| formula | symmetry | theory | electron density of states mass [m_e] |
|---|---|---|---|
| Sm<sub>4</sub>Ge<sub>3</sub>S<sub>12</sub> | R3c | ML-DFT-r2SCAN | 5.6 |